Output of a DFT surrogate for known or invented materials (not calculations).

CaGe$_{2}$O$_{5}$(010)/CaPtO$_{3}$(010) | ML-r2SCAN+rVV10 with HSE06 band edges | valence-band offset (CaGe$_{2}$O$_{5}$ minus CaPtO$_{3}$) -1.99 eV